formula & functional & remark & ideal work of separation (W_sep) [J m-2] \\
\hline
Co(0001) coating on B-terminated aluminium diboride-structured TiB2(0001) & ML-r2SCAN+rVV10 & this method failed a lab check & 5.0 \\
Fe(110) coating on ThH2-structured Pt2Si(112) & ML-r2SCAN+rVV10 & this method failed a lab check & 4.1 \\
RuAl(110) coating on Zr-terminated aluminium diboride-structured ZrB2(0001) & ML-r2SCAN+rVV10 & this method failed a lab check & 4.8 \\
CuPd(110) coating on rock salt-structured VC(001) & ML-r2SCAN+rVV10 & this method failed a lab check & 2.7 \\